Estimates for ideal, clean interfaces

a Nb₂O₅(111) (C2/c)/MgBr₂(0001) (P3̄m1) junction was studied in surrogate r²SCAN+rVV10, where its work of separation (WoS) equals 0.25 J/m².
Within surrogate r²SCAN+rVV10, a TiH₂(101) (I4/mmm)/TaC(100) (Fm3̄m) junction is found to have a work of separation (WoS) of 2.01 J/m².
Within surrogate r²SCAN+rVV10, a RbNdO₂(101̄4) (R3̄m)/GdGaO₃(001) (Pnma) junction is found to have a work of separation (WoS) of 1.22 J/m².
a MoB₂(101̄4) (R3̄m)/TiAl(001) (P4/mmm) junction was studied in surrogate r²SCAN+rVV10, where its work of separation (WoS) equals 5.53 J/m².